Estimates for ideal, clean interfaces

Compound & Method & Separation work [J/m^2] \\
\hline
A15 Nb₃Au(111)/cubic CoSi₂(111) junction & ML-predicted r2SCAN+rVV10 & 4.2 \\